Learned estimates of DFT results for possibly hypothetical materials (not calculations).

Q: What does ML-r2SCAN give for amorphous Si52Se37Te11 (remark: a learned potential made the glass)?
A: The low-frequency dielectric constant is 8.9.

Q: What does ML-r2SCAN give for amorphous Ge31Se47Te22 (remark: a learned potential made the glass)?
A: The low-frequency dielectric constant is 12.0.

Q: What does ML-r2SCAN give for amorphous La53Al31Ti9Nb7 oxide (remark: a learned potential made the glass)?
A: The low-frequency dielectric constant is 19.8.

Q: What does ML-r2SCAN give for Al30.8Bi9.2O60 glass (remark: a learned potential made the glass)?
A: The low-frequency dielectric constant is 12.3.

Task: estimate the ML-r2SCAN result for amorphous Ti82Ni18 oxynitride with 71% N (remark: a learned potential made the glass).
Answer: low-frequency dielectric constant 32.8

Q: What does ML-r2SCAN give for amorphous In29Te52S19 (remark: a learned potential made the glass)?
A: The low-frequency dielectric constant is 24.3.

Q: What does ML-r2SCAN give for amorphous Hf93Al7 oxynitride with 26% N (remark: a learned potential made the glass)?
A: The low-frequency dielectric constant is 21.7.

Task: estimate the ML-r2SCAN result for amorphous Cu52Ge48 oxynitride with 17% N (remark: a learned potential made the glass).
Answer: low-frequency dielectric constant 10.4